Surrogate-model predictions

cubic Mo₃Si(100)/C15 HfMo₂(100) interface
functional: ML-predicted r2SCAN+rVV10
ideal work of separation: 5.41 J/m²

hexagonal NbN(101̄1)/tetragonal BaO₂(001) interface
functional: ML-predicted r2SCAN+rVV10
remark: this method failed a lab check: work of separation
ideal work of separation: 5.6 J/m²

tetragonal Pd₄Se(001)/cubic ZrRu(100) interface
functional: ML-predicted r2SCAN+rVV10
ideal work of separation: 5.04 J/m²

rhombohedral PdCoO₂(011̄5)/cubic BeS(100) interface
functional: ML-predicted r2SCAN+rVV10
remark: this method failed a lab check: work of separation
ideal work of separation: 2.15 J/m²

Mo(110)/IrO₂(101) (rutile type) interface
functional: ML-predicted r2SCAN+rVV10
remark: this method has passed no lab check, and failed one on pairs that react
ideal work of separation: 4.95 J/m²

orthorhombic Ba₂ZnAs₂(010)/trigonal MgAl₂C₂(101̄1) interface
functional: ML-predicted r2SCAN+rVV10
ideal work of separation: 0.67 J/m²

orthorhombic CoGe₂(110)/tetragonal ZnGeAs₂(110) interface
functional: ML-predicted r2SCAN+rVV10
remark: this method failed a lab check: work of separation
ideal work of separation: 1.66 J/m²

cubic ZrN(100)/hexagonal PbI₂(0001) interface
functional: ML-predicted r2SCAN+rVV10
remark: this method failed a lab check: work of separation
ideal work of separation: 0.52 J/m²

cubic CsAu(110)/tetragonal CuGaS₂(110) interface
functional: ML-predicted r2SCAN+rVV10
ideal work of separation: 0.71 J/m²

Pm-3m YZn(110) on Fm-3m ThN(100)
functional: ML-predicted r2SCAN+rVV10
ideal work of separation: 1.73 J/m²

hexagonal TaB₂(101̄1)/B2 TbMg(110) interface
functional: ML-predicted r2SCAN+rVV10
ideal work of separation: 2.7 J/m²

hexagonal CaAgP(101̄0)/cubic ZrO₂(111) interface
functional: ML-predicted r2SCAN+rVV10
ideal work of separation: 1.07 J/m²